Rough figures, taken from calculations and perturbed at random

- α-quartz silicon dioxide [P3_221], C_{Si}-Zr_{Si} complex: approximate hybrid DFT (HSE06) binding energy (positive if they attract) (C_Si(0) + Zr_Si(0) → C_Si–Zr_Si(0)) 0.59 eV
- monoclinic zirconium oxide [P2_1/c], Cl_{O}-H_{i} complex: approximate hybrid DFT (HSE06) (remark: the host may rearrange around Cl_O(+3)) binding energy (positive if they attract) (Cl_O(+3) + H_i(+1) → Cl_O–H_i(+4)) -0.47 eV
- rhombohedral LaAlO3 [R-3c], vacancy of La next to interstitial H: approximate hybrid DFT (HSE06) (remark: the host may rearrange around v_La–H_i(+2); a lower state of v_La–H_i(+2) may be missing) binding energy (positive if they attract) (Fermi level at the valence band's top) 1.59 eV
- diamond cubic silicon [Fd-3m], Bi_{Si}-V_{Si} complex: approximate hybrid DFT (HSE06) binding energy (positive if they attract) (Bi_Si(+1) + v_Si(-1) → Bi_Si–v_Si(0)) 2.23 eV
- zinc-blende ZnTe, Cl_{Te}-V_{Zn} complex: approximate hybrid DFT (HSE06) binding energy (positive if they attract) (between neutral defects) 3.22 eV
- theta-aluminium oxide, Hf_{Al}-V_{O} complex: approximate hybrid DFT (HSE06) binding energy (positive if they attract) (Fermi level at the conduction band's bottom) 1.25 eV
- m-hafnium dioxide, In_{Hf}-V_{O} complex: approximate hybrid DFT (HSE06) binding energy (positive if they attract) (In_Hf(0) + v_O(+2) → In_Hf–v_O(+2)) 0.96 eV
- tungsten [Im-3m], migration of the boron interstitial, bcc: approximate DFT (r2SCAN) migration barrier (in all three dimensions) 1.45 eV